Every entry in this file is a machine-learned estimate of what the listed functional would return, not a calculated or measured result. Some random noise has been added.

Going by ML-predicted r2SCAN, the bulk-to-interface transfer energy (dopant energy at the best interface site minus that in the semiconductor) for an interface between Zr3Cu4Si2 (relaxed from COD 1539121) and Si(110) containing an extra C atom between lattice sites (remark: an idealized interface) should be -2.3 eV.
Turning to the C_Si substitutional defect at the boundary between Si(111) and a film of Lu3Si5 (AlB2 type with ordered vacancies) (remark: an idealized interface), the ML-predicted r2SCAN interfacial segregation energy (energy at the preferred interface site, taking the semiconductor interior as zero) amounts to 0.3 eV.
Result for the Pt interstitial at the interface between Hf and Si(001) (remark: an idealized interface), ML-predicted r2SCAN level, interface segregation energy (lowest-energy interface site minus semiconductor bulk site): -3.3 eV.
The ML-predicted r2SCAN prediction for the bulk-to-interface transfer energy (dopant energy at the best interface site minus that in the semiconductor) of the SnO2/Si(001) interface with interstitial Zn (remark: an idealized interface; a learned potential made the glass) is -2.6 eV.
Applied to the Ti interstitial where GdSi (FeB type) meets Ge(110) (remark: an idealized interface), ML-predicted r2SCAN gives the interfacial dopant segregation energy as -3.4 eV.
Note that the ML-predicted r2SCAN segregation energy per dopant atom for the H_i defect at an interface site in the Sn0.6Zn0.4O1.6/Si(001) stack (remark: an idealized interface; a learned potential made the glass) is -1.8 eV.
